Surrogate-model predictions for materials that may not exist (not first-principles results):

Formula; Space group; Method; Remark; Predicted band gap [eV]
rhombohedral PrBiO3; No. 161; ML-r²SCAN; 4f levels left out; 3.67